Estimated by a model fitted to DFT

ML-DFT-HSE06 predicts that interstitial Co paired with a missing C atom in 4H-SiC has a binding energy (positive if they attract) (between neutral defects) of 3.09 eV.
ML-predicted DFT-HSE06 predicts that Nb on Hf's site next to W on Hf's site in monoclinic HfO2 (space group P21/c) has a binding energy (positive if they attract) (Nb_Hf(+1) + W_Hf(+1) → Nb_Hf–W_Hf(+2)) of -0.11 eV.